Calculated results with some random noise added

monoclinic HfO2, Ca on Hf's site next to Ca on Hf's site | approximate HSE06 (remark: the host may rearrange around Ca_Hf–Ca_Hf(0); the host may rearrange around Ca_Hf–Ca_Hf(-1)) | transition level above valence band (0/-1) 0.82 eV
alpha-quartz GeO2 [P3121], Al_Ge-Y_Ge complex | approximate HSE06 (remark: Al_Ge–Y_Ge can rearrange into a lower defect; the host may rearrange around Al_Ge–Y_Ge(+2)) | +2/0 ionization level above the VBM -0.44 eV